These calculated values have been blurred a little, so none is exact.

We report the approximate r²SCAN+rVV10 with HSE06 band edges conduction band offset ΔE<sub>c</sub> (positive if lower in the bottom layer) for BiITe on WSeS as about -0.6 eV.
For reference, the approximate HSE06 (+/0) thermodynamic transition level below the conduction band edge for interstitial O in alpha-Al2O3 (R-3c) is about 7.0 eV.
System: the H<sub>i</sub>-H<sub>i</sub> associate in gallium nitride; functional: approximate HSE06; pairing energy for neutral defects (positive = bound): 2.79 eV.
The approximate r²SCAN+rVV10 with HSE06 band edges result for the conduction band offset ΔE<sub>c</sub> (positive if lower in the substrate) of SrO (100) (Fm-3m)/ZnTiO<sub>3</sub> (0001) (R-3) is about 1.75 eV.
Entry for P_Ge in the film at the a-Ti<sub>0.50</sub>Ge<sub>0.50</sub>/Ge interface (sample 1, site 3, neighbors: 5 Ti, 2 Ge): approximate r²SCAN (VASP, unrelaxed, k points: 4) electron injection barrier shift = about -0.06 eV.
The approximate r²SCAN+rVV10 with HSE06 band edges number for the valence band offset ΔE<sub>v</sub> (positive if lower in the substrate) of LaAlO<sub>3</sub> (10-14) (R-3c)/SrTa<sub>2</sub>O<sub>6</sub> (100) (Pnma) is about 0.1 eV.
Within approximate HSE06, the (-/2-) thermodynamic transition level above the valence band edge for the Vac<sub>Zn</sub>-Li<sub>Zn</sub> associate in zinc selenide (remark: Li_Zn–v_Zn can rearrange into a lower defect) comes to about 0.99 eV.
Modelling the C-doped Co Σ19(331) grain boundary (large-volume substitutional site) with approximate LDA (VASP), one finds that the segregation energy normalized by the number of defects is -0.13 eV.
